Surrogate-model predictions

Task: estimate the surrogate HSE06 result for substitutional Cd on the Hf sublattice beside substitutional Cd on the Hf sublattice in o-HfO2 (Pca21) (remark: shallow levels aren't counted).
Answer: energy of the -2/-4 transition above the valence band top 1.8 eV

Task: estimate the estimated HSE06 result for Mn on Al's site next to Ni on Al's site in α-Al2O3 (remark: shallow levels aren't counted).
Answer: +1/0 level, VBM-referenced 1.68 eV